Machine-learning estimates, not calculations

Formula  Space group  Case  Functional  Migration barrier [eV]
garnet Y₃Al₅O₁₂  Ia3̄d  As–vacancy pair moving on the O sublattice, charge state -1  ML-r²SCAN  3.7
GaN  P63mc  Ta migration by the interstitial mechanism, wurtzite, charge +5  surrogate r²SCAN  1.83
wurtzite AlN  P6₃mc  Se–vacancy pair moving on the N sublattice, charge state +2  ML-estimated r²SCAN  4.82
ordered zincblende Si₀.₅Ge₀.₅  F4̄3m  diffusion of interstitial Ba, charge state +2  ML-predicted r²SCAN  1.65
wurtzite ZnO  P6₃mc  diffusion of interstitial Pt, charge state +3  ML-predicted HSE  1.21
ZnS  F-43m  Si migration by the interstitial mechanism, zinc-blende, charge +4  estimated r²SCAN  2.08
TiO2  I41/amd  Be migration by the vacancy mechanism, anatase, on Ti's site, paired with a vacancy of Ti, charge -6  ML-predicted r²SCAN  1.72
ZnSe  F-43m  C migration by the interstitial mechanism, zinc-blende, charge 0  ML-r²SCAN  0.91
β-Ga₂O₃  C2/m  diffusion of interstitial Si, charge state +2  estimated r²SCAN  1.01
GeO2  P3121  Mn migration by the interstitial mechanism, α-quartz, charge +3  surrogate r²SCAN  0.39
ordered zincblende In₀.₅Ga₀.₅As  P4̄m2  diffusion of interstitial Ru, charge state +2  surrogate r²SCAN  0.86
GaAs  F-43m  O migration by the interstitial mechanism, zinc-blende, charge -2  estimated HSE  1.74
SiC  F-43m  Cu migration by the vacancy mechanism, 3C, on Si's site, paired with a vacancy of Si, charge -1  ML-estimated r²SCAN  4.07
LaAlO3  R-3c  Ta migration by the interstitial mechanism, rhombohedral, charge +5  ML-predicted r²SCAN  3.41
BeO  P63mc  Pd migration by the interstitial mechanism, wurtzite, charge +2  estimated HSE  1.35
Sc2O3  Ia-3  Co migration by the interstitial mechanism, bixbyite, charge +3  ML-estimated r²SCAN  2.09
zincblende CdTe  F4̄3m  W–vacancy pair moving on the Cd sublattice, charge state 0  surrogate r²SCAN  1.79
diamond-cubic Si  Fd3̄m  diffusion of interstitial Au, charge state 0  ML-predicted r²SCAN  0.4
α-quartz SiO₂  P3₂21  diffusion of interstitial Zr, charge state +4  ML-predicted r²SCAN  0.95
rhombohedral LiTaO₃  R3c  diffusion of interstitial Ca, charge state +2  ML-estimated r²SCAN  1.87
bixbyite In₂O₃  Ia3̄  diffusion of interstitial He, charge state +2  ML-estimated r²SCAN  1.09
rutile SnO₂  P4₂/mnm  diffusion of interstitial Cr, charge state +1  ML-estimated r²SCAN  0.4
diamond-cubic C  Fd3̄m  Ti–vacancy pair moving on the C sublattice, charge state 0  estimated r²SCAN  8.77
diamond-cubic Ge  Fd3̄m  diffusion of interstitial W, charge state +2  surrogate r²SCAN  1.1
rocksalt MgO  Fm3̄m  diffusion of interstitial Lu, charge state +3  ML-estimated HSE  3.52
zincblende InP  F4̄3m  diffusion of interstitial Mo, charge state +1  ML-estimated r²SCAN  0.98
ZrO2  P21/c  As migration by the interstitial mechanism, monoclinic, charge +3  ML-estimated HSE  2.58
polar orthorhombic HfO₂  Pca2₁  diffusion of interstitial Ag, charge state -1  ML-r²SCAN  1.21
orthorhombic Si₂N₂O  Cmc2₁  diffusion of interstitial F, charge state +1  surrogate HSE  1.85
hexagonal La₂O₃  P3̄m1  diffusion of interstitial Bi, charge state +1  surrogate HSE  0.78
zincblende BN  F4̄3m  Y–vacancy pair moving on the B sublattice, charge state -3  ML-estimated r²SCAN  3.69
Cu2O  Pn-3m  Ti migration by the interstitial mechanism, cuprite, charge +3  ML-estimated HSE  0.69